Estimates, from a fitted model

For each compound: ML-estimated bandgap [eV]; ML-estimated formation enthalpy [eV/atom]; ML-estimated linear coefficient of thermal expansion [ppm/K]; ML-estimated polycrystalline shear modulus [GPa]; ML-estimated bulk modulus [GPa]
CsZn2B0.75La2.25O7 is 4.2 -2.84 12.9 36 80
Cs2SMo3O12 is 3.1 -1.98 25.4 14 31
Bi2Cu0.288Ni0.032Se3 is 0.68 -0.32 14.9 17 40
BiAl3Sm4O12 is 4.0 -3.33 8.4 90 180
ZnNiTe2 is 0.44 -0.35 12.9 21 47
K0.04Cs0.96Tl0.84Cl3 is 2.5 -1.53 31.2 7.3 16
SrMg0.25Cd0.75GeS4 is 3.1 -1.21 11.9 21 45
Na2Mo2Se7 is 1.4 -0.61 22.8 9 20
Ba2GeSe0.34Te3.66 (P21/m) is 1.1 -1.24 18.7 12 24
FeMo3CuO8 is 0.9 -1.82 8.2 59 160
Ta2FeNO5 is 1.6 -2.38 5.5 80 190
Ba0.83Mg0.17S is 3.5 -2.27 14.7 26 48
BiSCl0.6I0.4 (Pnma) is 1.7 -0.58 21.0 14 28
HI2O8V is 2.5 -0.92 21.0 19 32
FeAl0.6Ga1.4O4 is 2.8 -2.33 6.5 77 200
Sr1.96Mg0.04NiWO6 (I4/m, No. 87) is 3.2 -2.62 10.7 67 150
Nd2Pd1.96Co0.04O7 is 1.3 -2.10 8.4 75 180
ZnCs2Ge3O8 is 5.0 -2.02 12.6 24 48
NbBiSe4 is 0.70 -0.57 12.9 19 40
CuEuMgS3 is 1.7 -1.54 12.1 30 65
Cu3V7Mg4Ba3KO28 is 2.0 -2.57 9.7 40 75
Ca3.56Gd0.44Bi3 is 0.38 -0.99 17.0 23 41
Sr3Sn2.6Bi0.4Se8 is 1.4 -1.20 15.2 18 37
Ga0.1Fe0.9O is 1.5 -1.53 11.5 54 170
Na0.15Li0.85Br (Fm-3m, No. 225) is 7.1 -1.83 48.5 15 25
Bi2Cd4I3 is 1.5 -0.36 23.2 10 23
Rb9Bi12.87Sb0.13S24 is 1.3 -0.69 21.5 17 31
NbLi4C3N2F6 (P21/c, No. 14) is 3.5 -1.96 26.4 21 35
InKSe3O8 is 4.5 -1.32 24.2 17 27
AsPbS3 is 1.9 -0.30 17.9 15 31
Ba2As1.18Bi0.82Se5 is 1.2 -1.16 16.4 19 36
Cu3TaS3.29Se0.71 is 2.7 -0.70 10.5 25 46